Neural-network predictions (not simulated directly):

Within ML-r2SCAN+rVV10, La2Bi10Pd7 (P212121) is found to have a bulk elastic modulus of 80 GPa.
Within ML-DFT-r2SCAN, Co₃Cu₄P₂ (P6̄2m, no. 189) is found to have a bulk elastic modulus of 187 GPa.
Mn₈Co₁₃Bi₈ (I4̄m2, no. 119) was studied in ML-DFT-r2SCAN, where its bulk elastic modulus equals 105 GPa.
Ag₂GeTeS₂ (Imm2, no. 44) was studied in ML-DFT-r2SCAN, where its bulk elastic modulus equals 52 GPa.
Within ML-DFT-r2SCAN, Ni₂Pd₃Cu (Pmma, no. 51) is found to have a bulk elastic modulus of 182 GPa.
CuSn₃As₄ (Pmn2₁, no. 31) was studied in ML-r2SCAN+rVV10, where its bulk elastic modulus equals 56 GPa.
Within ML-DFT-r2SCAN, ScMgAu₂Ga₂ (P3̄m1, no. 164) is found to have a bulk elastic modulus of 97 GPa.
Within ML-DFT-r2SCAN, Y₅IrGa₄ (P4/mmm, no. 123) is found to have a bulk elastic modulus of 78 GPa.
Within ML-DFT-r2SCAN, Ac₂WN₄ (Pmmn, no. 59) is found to have a bulk elastic modulus of 115 GPa.
Within ML-r2SCAN+rVV10, PrGaTeO₆ (P3̄1c, no. 163) is found to have a bulk elastic modulus of 155 GPa.
HfZrTiSi₄SbSe (Amm2, no. 38) was studied in ML-DFT-r2SCAN, where its bulk elastic modulus equals 118 GPa.
Within ML-r2SCAN+U, Ni₁₀O₉(OH)₂ (P3̄m1, no. 164) is found to have a bulk elastic modulus of 174 GPa.